Surrogate-model predictions

| formula | functional | remark | work per unit area to separate the interface into two free surfaces [J/m2] |
|---|---|---|---|
| CrO₂(110)/Cu(111) interface | ML-estimated r2SCAN+rVV10 | - | 1.69 |
| LaNi₂(100)/AlAs(100) interface | ML-estimated r2SCAN+rVV10 | this method failed a lab check: work of separation | 2.49 |